# Approximate values from a learned model (not simulated directly)

## Ni2Fe3Te3 (Cmcm)
ML-r2SCAN, quasi-harmonic to first order results
average linear CTE at 300 K (r2SCAN): 16.8 ppm/°C

## rhombohedral Sc2O3 (R-3c, #167), V(O) migration, ion charge: -2, path: the easiest
ML-r2SCAN on a learned potential's paths results
migration energy: 1.05 eV